Estimates for ideal, clean interfaces

Within surrogate r2SCAN+rVV10, the fcc Au(100)/fluorite-type PtIn2(111) interface is found to have an ideal work of separation of 2 J/m2. Im-3m Na(110) on P-62m TaN(10-10) was studied in surrogate r2SCAN+rVV10, where its ideal work of separation equals 1.8 J/m2. Fm-3m Yb(110) on P31c Si3N4(10-10) was studied in surrogate r2SCAN+rVV10 (remark: this method failed a lab check: work of separation), where its ideal work of separation equals 2.9 J/m2. the TiSi2(021) (Cmcm)/cubic Ir(100) interface was studied in surrogate r2SCAN+rVV10, where its ideal work of separation equals 5 J/m2. P-6m2 WN(0001) on Im-3m W(110) was studied in surrogate r2SCAN+rVV10, where its ideal work of separation equals 7.4 J/m2. Within surrogate r2SCAN+rVV10, the cubic BaNbO3(100)/fcc Co(110) interface is found to have an ideal work of separation of 2.7 J/m2. Within surrogate r2SCAN+rVV10, the tetragonal HgCdTe2(112) [zincblende (110)]/cubic Li3Sb(110) interface is found to have an ideal work of separation of 1.2 J/m2. Within surrogate r2SCAN+rVV10, the chalcopyrite-type CuPN2(100)/monoclinic YNbO4(010) interface is found to have an ideal work of separation of 0.9 J/m2. Within surrogate r2SCAN+rVV10, the hexagonal NbSe2(0001)/orthorhombic Ag3Sn(001) interface is found to have an ideal work of separation of 0.9 J/m2. the cubic CoAl(111)/orthorhombic CrB(010) interface was studied in surrogate r2SCAN+rVV10, where its ideal work of separation equals 4.7 J/m2. Fd-3m YNi2(100) on Pm-3m TiRu(100) was studied in surrogate r2SCAN+rVV10, where its ideal work of separation equals 3.8 J/m2. Within surrogate r2SCAN+rVV10, the tetragonal VNi3(112)/orthorhombic CsCuO(110) interface (remark: this method failed a lab check: work of separation) is found to have an ideal work of separation of 0.6 J/m2. Within surrogate r2SCAN+rVV10, Ni(111)/TaSi2(10−11) (C40 type) (remark: this method has passed no lab check, and failed one on pairs that react) is found to have an ideal work of separation of 4.2 J/m2. Within surrogate r2SCAN+rVV10, the tetragonal Ti5Se4(110)/olivine-type BeAl2O4(100) interface (remark: this method failed a lab check: work of separation) is found to have an ideal work of separation of 1 J/m2. the hexagonal Pm(0001)/orthorhombic K2Se3(110) interface was studied in surrogate r2SCAN+rVV10 (remark: this method failed a lab check: work of separation), where its ideal work of separation equals 2.1 J/m2. I4/mmm Rb2HgO2(001) on P4mm BaTiO3(110) was studied in surrogate r2SCAN+rVV10, where its ideal work of separation equals 0.3 J/m2.